Throughout this document, values are a machine-learned model's estimates of what the named functional would produce, not calculations or measurements. Some random noise has been added.

The short answer is that the ML-predicted r²SCAN dopant segregation energy (best interface site relative to the semiconductor interior, negative if the interface is preferred) for the Te-on-Ge substitution at the buried interface of Gd3Si5-covered Ge(111) (remark: an idealized interface) is about -2.2 eV.
For an interface between Nb3Ir and Si(111) containing the F interstitial (remark: an idealized interface), ML-predicted r²SCAN gives the segregation energy per atom (most stable interface position minus a position inside the semiconductor) as -1.54 eV.
Based on ML-predicted r²SCAN, the bulk-to-interface transfer energy (dopant energy at the best interface site minus that in the semiconductor) for the Na_i defect placed at the Ti3Pt5-on-Si(110) interface (remark: an idealized interface) is estimated at -2.09 eV.
Estimated interfacial dopant segregation energy for the ZrGe2/Ge(111) heterointerface hosting one C atom in an interstitial position (remark: an idealized interface) (ML-predicted r²SCAN): about -2.28 eV.
Checked the ML-predicted r²SCAN interface segregation energy for an interstitial Ti atom at the interface of a-In0.9P0.1O1.6 on Si(100) (remark: an idealized interface; a learned potential made the glass) and got -2.62 eV.
Going by ML-predicted r²SCAN, the segregation energy (negative when the best interface site is more stable than a site inside the semiconductor) for an interstitial Zn atom at the plane of contact between Au and SiGe(100) (remark: an idealized interface) should be -2.67 eV.
Our ML-predicted r²SCAN estimate of the dopant segregation energy for Sn at a site normally held by Si at the boundary between SiGe(100) and a film of Na (bcc) (remark: an idealized interface) is -0.2 eV.
Next is the Bi-on-Si substitution at the boundary between Si(111) and a film of Sb (remark: an idealized interface), where ML-predicted r²SCAN puts the segregation energy (best interface site versus semiconductor bulk, negative values favour pile-up) at -1.24 eV.
Checked the ML-predicted r²SCAN best-site segregation energy for an interstitial Al atom at the a-Y2O3/SiGe(100) interface (remark: an idealized interface; a learned potential made the glass) and got -3.5 eV.
The ML-predicted r²SCAN prediction for the segregation energy (best interface site versus semiconductor bulk, negative values favour pile-up) of the Au interstitial at the Si(100) face beneath a layer of Er (remark: an idealized interface) is -4.33 eV.
